Machine-learning estimates, not calculations

With ML-estimated r2SCAN+rVV10, we obtain for an YAg(111) [Pm3̄m]/Sn(101) [I4₁/amd] stack a work of separation of 2.2 J/m². Calculations on a Ti₂C(100) [Fd3̄m]/LaMg₃(100) [Fm3̄m] stack with ML-estimated r2SCAN+rVV10 yield a work of separation of 1.8 J/m². With ML-estimated r2SCAN+rVV10, we obtain for an AlSb(100) [F4̄3m]/Ba₂ZnN₂(110) [I4/mmm] stack a work of separation of 1.4 J/m². Calculations on a RhSi(110) [P2₁3]/ZrRu(100) [Pm3̄m] stack with ML-estimated r2SCAN+rVV10 yield a work of separation of 4.5 J/m². With ML-estimated r2SCAN+rVV10, we obtain for Al-terminated Ti₂AlN(0001) with a RuAl(110) overlayer (remark: this method has passed no lab check, and failed one on pairs that react) a work of separation of 4.1 J/m². Calculations on a Mo₂B(001) [I4/mcm]/PtIn₂(111) [Fm3̄m] stack with ML-estimated r2SCAN+rVV10 yield a work of separation of 2.7 J/m². Calculations on a ScNi₂(100) [Fd3̄m]/BAsO₄(100) [I4̄] stack with ML-estimated r2SCAN+rVV10 (remark: this method failed a lab check: work of separation) yield a work of separation of 2.5 J/m². With ML-estimated r2SCAN+rVV10, we obtain for a Ru₇B₃(0001) [P6₃mc]/TiTc(111) [Pm3̄m] stack a work of separation of 5.2 J/m². With ML-estimated r2SCAN+rVV10, we obtain for a SrGd₂O₄(001) [Pnma]/Ba₃As₁₄(010) [P2₁/c] stack a work of separation of 0.8 J/m². Calculations on Na(110) on C-ended W2C(110) (ζ-Fe2N structure) with ML-estimated r2SCAN+rVV10 (remark: this method has passed no lab check, and failed one on pairs that react) yield a work of separation of 1.5 J/m². Calculations on a GaSe(0001) [P6̄m2]/BAs(111)A [F4̄3m] stack with ML-estimated r2SCAN+rVV10 yield a work of separation of 0.3 J/m². Calculations on a Mo₃B₂(201) [P4/mbm]/ZnFe₂O₄(110) [Fd3̄m] stack with ML-estimated r2SCAN+rVV10 (remark: this method failed a lab check: work of separation) yield a work of separation of 2.5 J/m². Calculations on Pm-3m PdCu3(110) on F-43m ScAuSn(110) with ML-estimated r2SCAN+rVV10 (remark: this method failed a lab check: work of separation) yield a work of separation of 3.1 J/m². Calculations on a CaCd₂As₂(0001) [P3̄m1]/Pd₃P₂S₈(0001) [P3̄m1] stack with ML-estimated r2SCAN+rVV10 yield a work of separation of 0.2 J/m². With ML-estimated r2SCAN+rVV10, we obtain for Fd-3m LaRu2(110) on F-43m ErAuSn(110) (remark: this method failed a lab check: work of separation) a work of separation of 3 J/m². With ML-estimated r2SCAN+rVV10, we obtain for LiCl(001) with an Al(001) overlayer (remark: this method failed a lab check: a work of adhesion's change between two substrates) a work of separation of 0.2 J/m².